Machine-learning estimates, not calculations

| formula | theory | remark | work of separation per unit area [J/m^2] |
|---|---|---|---|
| P4/mmm MnAl(001) on P4/nmm LaCuOS(102) | ML-predicted r²SCAN+rVV10 | this method failed a lab check: work of separation | 1.79 |